Estimated by a model fitted to DFT

Crystal	Method	Remark	W_sep [J m⁻²]
film of W₅Si₃(100) (I4/mcm) on LiPb(10-11) (R-3m)	ML-estimated r²SCAN+rVV10	-	2.02
film of GaSb(110) (F-43m) on TiPtGe(100) (F-43m)	ML-estimated r²SCAN+rVV10	-	1.53
film of Au(110) (Fm-3m) on SiO₂(100) (I-42d)	ML-estimated r²SCAN+rVV10	this method failed a lab check: work of separation	1.6
P42/mnm TaO2(110) on I4/mmm RbAgO(110)	ML-estimated r²SCAN+rVV10	this method failed a lab check: work of separation	0.67
P31c Si3N4(10-10) on Pnma LaGaO3(001)	ML-estimated r²SCAN+rVV10	-	2.96
film of Ta₂C(0001) (P-3m1) on AgAlTe₂(103) (I-42d)	ML-estimated r²SCAN+rVV10	this method failed a lab check: work of separation	2.44
film of Zr₅Al₃C(10-11) (P6₃/mcm) on CsO(011) (Immm)	ML-estimated r²SCAN+rVV10	this method failed a lab check: work of separation	0.81
film of Ac(110) (Fm-3m) on Co₂FeAl(110) (Fm-3m)	ML-estimated r²SCAN+rVV10	-	2.56